Estimated by a model fitted to DFT

compound & space group & case & theory & remark & result \\
\hline
m-hafnium oxide & - & carbon–boron defect pair (C$_{O}$–B$_{Hf}$) & surrogate HSE06 hybrid DFT & shallow levels aren't counted & transition level above valence band (+3/+1) 3.05 eV \\
alpha-alumina & R$\bar{3}$c, No. 167 & sodium–carbon defect pair (Na$_{i}$–C$_{O}$) & surrogate HSE06 hybrid DFT & shallow levels aren't counted & transition level above valence band (+1/0) 3.18 eV \\
B1 magnesium oxide & - & lithium–arsenic defect pair (Li$_{i}$–As$_{O}$) & estimated HSE06 hybrid DFT & shallow levels aren't counted & transition level above valence band (+6/+5) 0.08 eV \\
monoclinic zirconia & P2$_{1}$/c, No. 14 & vacancy–gallium defect pair (V$_{O}$–Ga$_{O}$) & ML-HSE06 hybrid DFT & shallow levels aren't counted & transition level above valence band (0/-1) 4.25 eV \\
β-Si3N4 & P63/m & B on Si's site next to a vacancy of Si & estimated HSE06 hybrid DFT & shallow levels aren't counted & transition level above valence band (-2/-3) 2.41 eV \\
wurtzite gallium nitride & - & potassium–manganese defect pair (K$_{i}$–Mn$_{Ga}$) & ML-estimated HSE06 hybrid DFT & shallow levels aren't counted & transition level above valence band (+2/+1) 0.41 eV \\
4H-SiC & P63mc & As on Si's site next to Sn on C's site & surrogate HSE06 hybrid DFT & shallow levels aren't counted & transition level above valence band (+2/+1) 0.18 eV \\
wurtzite zinc oxide & - & phosphorus–magnesium defect pair (P$_{O}$–Mg$_{Zn}$) & ML-predicted HSE06 hybrid DFT & shallow levels aren't counted & transition level above valence band (+3/+1) 0.46 eV \\
rutile SnO2 & P42/mnm & La on Sn's site next to interstitial F & ML-HSE06 hybrid DFT & shallow levels aren't counted & transition level above valence band (+1/0) 0.39 eV \\
diamond cubic silicon & Fd$\bar{3}$m, No. 227 & lithium–fluorine defect pair (Li$_{Si}$–F$_{Si}$) & ML-estimated HSE06 hybrid DFT & shallow levels aren't counted & transition level above valence band (+2/+1) 0.38 eV \\
α-quartz silica & P3$_{2}$21, No. 154 & oxygen–magnesium defect pair (O$_{i}$–Mg$_{Si}$) & surrogate HSE06 hybrid DFT & shallow levels aren't counted & transition level above valence band (-2/-4) 5.87 eV \\
2H-WSe2 & P63/mmc & Si on W's site next to Ti on W's site & estimated HSE06 hybrid DFT & shallow levels aren't counted & transition level above valence band (0/-1) 0.12 eV \\